Estimates from a network trained on simulations (not calculations)

According to ML-HSE06, the (101) facet of C10H16O10Zn (P-1, No. 2) (from the bulk band edges) has an E_vac − E_VBM of 6.79 eV. According to ML-HSE06, the (101) surface of Ca2PtSnO6 (C2/m) (from the bulk band edges) has an E_vac − E_VBM of 6.11 eV. According to ML-r2SCAN+U, the (011) surface of PbSO4 (Pnma) (from the bulk band edges) has an E_vac − E_VBM of 7.11 eV. At the ML-r2SCAN level, the (010) facet of C11H19NO (P-1, No. 2) (from the bulk band edges) shows an E_vac − E_VBM of 4.92 eV. According to ML-r2SCAN, the (0001) facet of AlPo (P6_3/mmc, No. 194) (from the bulk band edges) has an E_vac − E_VBM of 4.51 eV. At the ML-r2SCAN level, the (100) surface of AgUO3H (P21/m) (from the bulk band edges) shows an E_vac − E_VBM of 5.26 eV. At the ML-r2SCAN level, the (10-11) facet of zinc metasilicate (R-3, No. 148) (from the bulk band edges) shows an E_vac − E_VBM of 8.38 eV. At the ML-HSE06 level, the (13-41) facet of BaLiB9O15 (R3c, No. 161) (from the bulk band edges) shows an E_vac − E_VBM of 8.64 eV. At the ML-HSE06 level, the (110) surface of Cs4Te3 (P21/c) (from the bulk band edges) shows an E_vac − E_VBM of 3.42 eV. At the ML-r2SCAN level, the (100) facet of Sr2Ba4Ge3 (Pnma, No. 62) (from the bulk band edges) shows an E_vac − E_VBM of 2.00 eV. According to ML-r2SCAN, the (10-10) facet of Ge2ON2 (P-62m, No. 189) (from the bulk band edges) has an E_vac − E_VBM of 7.28 eV. At the ML-HSE06 level, the (01-12) facet of SnFe4CrO10 (R-3m, No. 166) (from the bulk band edges) shows an E_vac − E_VBM of 6.98 eV.